Surrogate-model predictions

Formula; Theory; Remark; Work of interfacial separation [J m⁻²]
C2/m Pt3Si(10-1) on I-42m Cu2CdSnTe4(101); ML-predicted r2SCAN+rVV10; this method failed a lab check: work of separation; 1.55
cubic Pd₃Sn(100)/hexagonal SrAs(10-10) interface; ML-predicted r2SCAN+rVV10; this method failed a lab check: work of separation; 2.31